A fitted model's guesses (not simulated directly):

## rhombohedral Ni3Sc2Zn2 in R-3m
ML-DFT (PBEsol) results
shear modulus: 43 GPa

## B2IrPd in Fd-3m
ML-r2SCAN meta-GGA results
shear modulus: 57 GPa

## rhombohedral Al2N4Sn3 in R3m
ML-r²SCAN+rVV10 results
shear modulus: 42 GPa

## Mg2Ni2Sn3 in C2/m
ML-r2SCAN meta-GGA results
shear modulus: 37 GPa

## triclinic Cu8MnZn2 in P-1
ML-r2SCAN meta-GGA results
shear modulus: 48 GPa

## cubic Pd2ScW in Fm-3m
ML-DFT (PBEsol) results
shear modulus: 36 GPa

## tetragonal AuCScY2 in P4/mmm
ML-r2SCAN meta-GGA results
shear modulus: 58 GPa

## monoclinic Cl6H11Na8O10Sb in C2/c
ML-r2SCAN meta-GGA results
shear modulus: 13 GPa

## orthorhombic Mn2P2Sr in Pnma
ML-r²SCAN+rVV10 results
shear modulus: 41 GPa

## tetragonal CrRhTi2 in P4/mmm
ML-r2SCAN meta-GGA results
shear modulus: 81 GPa

## tetragonal Be7Cu7Ni3S15 in I-42d
ML-DFT (PBEsol) results
shear modulus: 39 GPa

## orthorhombic Co2N3Ta in Cmc21
ML-r2SCAN meta-GGA results
shear modulus: 41 GPa